Estimates, from a fitted model

Columns: ML-estimated elastic constant c44 [GPa]; ML-estimated volume per atom V₀ [Å³]; ML-estimated Debye temperature [kelvin]
Rb2AgBiCl6: 7.9 30.5 164
ordered Ta0.75Nb0.25: 65 18.03 252
Zn3Ga2Si3O12 (Ia-3d): 80 9.83 605
La21Bi7C12Se8: 29 25.9 225
Al0.776Si0.024La6.32Mo0.88: 20 32.4 158
Pr0.74Nd1.26PdO4: 49 14.17 383
K5Co3F14: 15 14.60 296
Cu0.972Ni0.028: 75 11.75 348